| Compound | Space group | System | Functional | Remark | Result |
|---|---|---|---|---|---|
| Be7ZnGe2B2O15 | C2 | Be vacancy | ML-HSE06 | further charges may be stable | transition level above valence band (+1/0) 0.89 eV |
| orthorhombic BiTaO₄(010) with a hexagonal Ti(0001) overlayer | - | - | ML-r²SCAN+rVV10 | this method failed a lab check | work of separation 3.30 J/m² |
| VMo14Cr | P4/mmm | (101) surface | ML-RPBE | - | adsorption energy of C by RPBE 1.09 eV |
| AuSr₃LiO₆ | R-3c | - | ML-HSE06 | - | electronic permittivity 4.09 |
| CdO | F-43m | neutral O vacancy, O-rich | ML-r²SCAN | - | formation energy 2.35 eV |
| InZnSi₂O₆ | R3 | - | ML-r²SCAN+rVV10 | - | bulk modulus 122 GPa |
| BiClF₈ | P-1 | - | ML-r²SCAN | - | electronic permittivity 2.42 |
| amorphous Al50Si39La11 oxynitride with 30% N | - | - | ML-r²SCAN | a learned potential made the glass | predicted gap with tail states 3.24 eV |
| a-In₀.₇Ho₀.₃O₁.₅/Si | - | - | ML-r²SCAN with hybrid band edges | a learned potential made the glass; this method failed a lab check; 4f levels left out | electron barrier -0.82 eV |
| Se in Al at 500 K | - | - | ML-r²SCAN | - | free energy of segregation to grain boundaries -0.92 eV |
| Ga₃Sc (10-11) | P6₃/mmc | - | ML-r²SCAN | - | work function 4.27 eV |
| AlP/In₀.₅Al₀.₅As₀.₅Sb₀.₅ heterojunction, strained to InP (001) | - | - | ML-HSE06 with spin–orbit coupling | this method failed a lab check | electron barrier from the first layer into the second 0.55 eV |
| amorphous Si₀.₉La₀.₁O₁.₀₃₇N₀.₆₀₉ | - | - | ML-r²SCAN | a learned potential made the glass | predicted gap with tail states 3.31 eV |
| Fe7Ir | Im-3m | - | ML-r²SCAN | without LO-TO splitting | highest zone-center phonon 305 cm-1 |
| amorphous Ni₈₀Zr₂₀ | - | - | ML-r²SCAN | a learned potential made the glass | density 8.55 g/cm³ |
| rhombohedral RbErO₂(0001)/cubic TiPtGe(110) heterojunction | - | - | ML-r²SCAN+rVV10 with HSE06 band edges | 4f levels left out | valence offset (film less substrate) 0.00 eV |
| Sn in Ru at 550 K | - | - | ML-r²SCAN | - | free energy of segregation to grain boundaries -0.70 eV |
| Ga4Ni2Al3 | I422 | - | ML-r²SCAN | - | bulk modulus 111 GPa |
| cubic MgSe(100)/orthorhombic SiS₂(110) heterojunction | - | - | ML-r²SCAN+rVV10 with HSE06 band edges | - | valence offset (film less substrate) 1.90 eV |
| orthorhombic Rb₂P₃(011)/orthorhombic As₂O₅(100) heterojunction | - | - | ML-r²SCAN+rVV10 with HSE06 band edges | - | valence offset (film less substrate) 3.41 eV |
| amorphous 35.9Al₂O₃–20.3La₂O₃–35.9HfO₂–7.8ZrO₂ (mol%) | - | - | ML-r²SCAN+rVV10 | a learned potential made the glass | formation energy -3.54 eV/atom |
| TiYb₂O₅ | P2₁/c | Yb_Ti–Ti_Yb double antisite, charge: 0 | ML-r²SCAN | - | energy to exchange two nearby atoms 1.97 eV |
| Mn2Ge | C2/m | (100) surface | ML-r²SCAN | - | work function 4.17 eV |
| amorphous Sb₂₄As₁₃Te₆₃ | - | - | ML-r²SCAN | a learned potential made the glass | static dielectric constant 40.3 |